Neural-network predictions (not calculations).

ScCo in Pm-3m
functional: ML-r2SCAN, quasi-harmonic to first order
mean linear thermal expansion at 300 K by r2SCAN: 11.1 10⁻⁶/K

HfZrCu3Ni3O10 in I4mm
functional: ML-r2SCAN, quasi-harmonic to first order
mean linear thermal expansion at 300 K by r2SCAN: 8.2 10⁻⁶/K

BaSrW2O8 in I41/a
functional: ML-r2SCAN, quasi-harmonic to first order
mean linear thermal expansion at 300 K by r2SCAN: 12.1 10⁻⁶/K

YAu2Al2 in I4/mmm, tetragonal
functional: ML-r2SCAN, quasi-harmonic to first order
mean linear thermal expansion at 300 K by r2SCAN: 12.1 10⁻⁶/K

BaAl2Se4 in R-3m, rhombohedral
functional: ML-r2SCAN+rVV10
mean linear thermal expansion at 300 K: 10.9 ppm/K

Al2GaBi3O9 in R3c, rhombohedral
functional: ML-DFT (r2SCAN)
mean linear thermal expansion at 300 K: 9.0 ppm/K

Cu2AgP2 in P-1, triclinic
functional: ML-r2SCAN, quasi-harmonic to first order
mean linear thermal expansion at 300 K by r2SCAN: 15.9 10⁻⁶/K

Hf2Ag5PdB in P4/mmm
functional: ML-r2SCAN, quasi-harmonic to first order
mean linear thermal expansion at 300 K by r2SCAN: 13.2 10⁻⁶/K

SrAuBi in P-3m1, trigonal
functional: ML-DFT (r2SCAN)
mean linear thermal expansion at 300 K: 17.1 ppm/K

Si2GaN in P63/mmc
functional: ML-DFT (r2SCAN)
mean linear thermal expansion at 300 K: 5.3 ppm/K

Li6Au3In in P21/m
functional: ML-r2SCAN, quasi-harmonic to first order
mean linear thermal expansion at 300 K by r2SCAN: 26.7 10⁻⁶/K

SrZnIn8Si4Ir6 in P21, monoclinic
functional: ML-r2SCAN, quasi-harmonic to first order
mean linear thermal expansion at 300 K by r2SCAN: 9.4 10⁻⁶/K

ordered CrSi0.75Ge2.25Pd2 in C2/m, monoclinic
functional: ML-DFT (r2SCAN)
mean linear thermal expansion at 300 K: 13.1 ppm/K

Bi4B2S9 in P-3c1, trigonal
functional: ML-r2SCAN+rVV10
mean linear thermal expansion at 300 K: 10.6 ppm/K

Mg2Sc2Te5 in P-1
functional: ML-r2SCAN+rVV10
mean linear thermal expansion at 300 K: 14.0 ppm/K

Y5Ti2Ga7Ir7 in Pmma, orthorhombic
functional: ML-r2SCAN, quasi-harmonic to first order
mean linear thermal expansion at 300 K by r2SCAN: 9.7 10⁻⁶/K